Estimates for ideal, clean interfaces

I4/mcm Nb5Si3(100)/P4/mmm K2PdCl4(001) by ML-estimated r2SCAN+rVV10 (remark: this method failed a lab check: work of separation) => work of separation 1.57 J/m²
Cmcm ZrGe2(010) on I-42d ZnGeAs2(100) by ML-estimated r2SCAN+rVV10 (remark: this method failed a lab check: work of separation) => work of separation 1.62 J/m²
R-3m PtCoO2(01-12)/P-6m2 MoP(0001) by ML-estimated r2SCAN+rVV10 => work of separation 3.84 J/m²
Pca2_1 PtGeSe(010)/Ima2 Ba2In2O5(100) by ML-estimated r2SCAN+rVV10 => work of separation 1.46 J/m²